## La6HfFe3Pt4Au2 in #59
ML-PBEsol results
modulus of rigidity: 24 GPa

## V3Cu3AsO13 (010) surface in #8, from the bulk band edges
ML-HSE06 results
VBM depth below vacuum: 8.7 eV